Y0.5Bi0.5ScO3/PbTiO3 (substrate: KTa0.5Sb0.5O3(001)) by an ML model of a dielectric-dependent hybrid+SOC (remark: this method failed a lab check) → electron barrier from the first layer into the second -1.64 eV
KEr2Cu3S5 [No. 13] by ML-HSE (remark: 4f levels left out) → predicted band gap 2.41 eV
SrY2Te4 [No. 10], Br on the Te site by ML-r²SCAN+rVV10 with HSE06 band edges (remark: further charges may be stable) → transition level above valence band (0/-1) 1.78 eV
NaDyTe2(0001) surface [No. 166], from the bulk band edges by ML-HSE (remark: 4f levels left out) → ionization potential 3.32 eV
Sc3MnPd2 [No. 47], neutral Mn-site vacancy, manganese-rich environment by ML-r²SCAN → defect formation energy 0.90 eV
CuZn(110) on Si-ended La2SiO5(010) (X1 oxyorthosilicate structure) by ML-r²SCAN+rVV10 (remark: this method failed a lab check) → work of separation 0.76 J/m²
Tb2H3C6O12F3 [No. 14] by ML-r²SCAN → mean electron mass 6.1 electron masses
Sn7CO16 [No. 71], O self-interstitial by an ML model of the study of a defect (r²SCAN, against HSE06's band edges) (remark: further charges may be stable) → defect's formation energy in mid-gap, under the growth that favours it 3.24 eV
K2SrP4O12 [No. 82], N on the O site, growth conditions most conducive to defect formation by ML-r²SCAN with HSE06 band edges (remark: further charges may be stable) → formation energy with Fermi level in mid gap 1.15 eV
Sr2ZnTeO6 [C2/m] by ML-r²SCANh → static permittivity 16.5
MgGaAlGeAs4 [I-4] by ML-r²SCANh → static permittivity 11.6
GaSeI [R3m] by ML-HSE06+D3 → predicted band gap 1.62 eV